Estimated by a model fitted to DFT

Calculations on C at a site normally held by O and W occupying one Hf site side by side in monoclinic HfO2 (space group P21/c) with surrogate HSE06 yield a binding energy with the Fermi level at the conduction band's bottom of -0.35 eV.
With surrogate HSE06, we obtain for a complex of a P_O substitution and a H_i interstitial in α-quartz SiO2 a complex binding energy with E_F at the conduction band's bottom of -0.42 eV.
Calculations on the Cr_Si-Sc_Si pair in 4H-SiC with ML-HSE06 (remark: shallow levels aren't counted) yield a E(+1/0) − E_VBM of 0.54 eV.
With surrogate HSE06, we obtain for an extra O atom between lattice sites and substitutional Li on the Al site side by side in wurtzite AlN a fixed-charge binding energy (q = -4) of -1.38 eV.
With ML-predicted HSE06, we obtain for a complex of an extra Na atom between lattice sites and the Al_Zn substitutional defect at nearest-neighbour separation in zinc-blende ZnS a binding energy (positive if they attract) (Al_Zn(+1) + Na_i(+1) + 2 e⁻ → Al_Zn–Na_i(0)) of -0.3 eV.
Calculations on the C_i-Ni_i pair in diamond cubic Si (space group Fd-3m) with ML-estimated HSE06 yield a binding energy (attraction positive) for C_i(0) + Ni_i(0) → C_i–Ni_i(0) of 0.88 eV.
With estimated HSE06, we obtain for a nearest-neighbor pair of a Li atom at an interstitial site and Cl replacing an O atom in alpha-Al2O3 (space group R-3c) a reaction energy gain for Cl_O(+1) + Li_i(+1) → Cl_O–Li_i(+2) of -0.19 eV.
With ML-estimated HSE06, we obtain for Ga on the As site paired with a Nb atom occupying a Ga site in zinc-blende GaAs a binding energy at E_F = the conduction band's bottom of 0.63 eV.
Calculations on Ta occupying one Ga site and the Sb-on-Ga substitution side by side in CuAu-type InGaAs2 (an ordered alloy) with ML-estimated HSE06 (remark: shallow levels aren't counted) yield a charge transition level (+2/+1) below the conduction band minimum of 0.01 eV.
With surrogate HSE06, we obtain for the Ca_B-V_B complex in cubic BN (remark: shallow levels aren't counted) a ε(-3/-4) referenced to the valence band edge of 4.61 eV.
With estimated HSE06, we obtain for a complex of Ag in place of one In atom and a Zn_In substitution in bixbyite In2O3 an energy gain upon Ag_In(-1) + Zn_In(-1) → Ag_In–Zn_In(-2) of -0.01 eV.
With ML-estimated HSE06, we obtain for a tantalum atom occupying a zirconium site beside an Al_Zr substitution in Hf0.5Zr0.5O2 in hafnia's polar orthorhombic form, with Hf and Zr in alternate (001) planes (remark: shallow levels aren't counted) a thermodynamic charge transition level (-1/-2) from the valence band of 5.25 eV.
Calculations on the Cd_Zr-N_O pair in monoclinic ZrO2 (space group P21/c) with estimated HSE06 (remark: shallow levels aren't counted) yield a E(-1/-3) − E_VBM of 2.48 eV.
Calculations on interstitial Ge carrying total charge -2 in MgO (rock-salt) with ML-estimated r2SCAN yield a migration enthalpy of 1.31 eV.
With ML-predicted HSE06, we obtain for a nearest-neighbor pair of a W atom occupying a B site and Sc in place of one B atom in c-BAs a binding energy with the Fermi level at mid-gap of 0.21 eV.
With ML-HSE06, we obtain for a nearest-neighbor pair of a lithium interstitial and interstitial hydrogen in rutile GeO2 a binding energy for E_F pinned at mid-gap of -0.21 eV.
Calculations on the W_Ga-Cu_i pair in zinc-blende GaSb with ML-estimated HSE06 yield a binding energy with pair and constituents neutral of 0.59 eV.
With ML-predicted HSE06, we obtain for the nearest-neighbour pair of Re on the Ca sublattice and S on the F sublattice in CaF2 (space group Fm-3m) (remark: shallow levels aren't counted) a ε(+4/+3) − E_V of 1.9 eV.
Calculations on a nearest-neighbor pair of a Li interstitial and Zr replacing a Si atom in orthorhombic Si2N2O with estimated HSE06 yield a binding energy of the complex formed via Zr_Si(0) + Li_i(+1) → Zr_Si–Li_i(+1) of 0.35 eV.
With ML-predicted HSE06, we obtain for the N interstitial, q = +1 in GaP (space group F-43m) (zinc-blende) a migration barrier of 1.56 eV.
Calculations on the Sb_Si-Cu_i pair in zinc-blende SiGe (an ordered alloy) with ML-predicted HSE06 yield a defect-pair binding energy for Sb_Si(+1) + Cu_i(-1) → Sb_Si–Cu_i(0) of 0.53 eV.
Calculations on interstitial antimony diffusion in HfSiO4 (space group I41/amd) (zircon-type, charge +5) with ML-r2SCAN yield a migration barrier of 1.93 eV.
With ML-estimated r2SCAN, we obtain for interstitial C with charge +2 in Ga2O3 (space group C2/m) (β-phase) a hopping barrier for long-range diffusion of 1.27 eV.
With ML-estimated HSE06, we obtain for the Ca_Ti-V_Sr pair in tetragonal SrTiO3 (remark: shallow levels aren't counted) a -2/-4 ionization level above the VBM of 1.25 eV.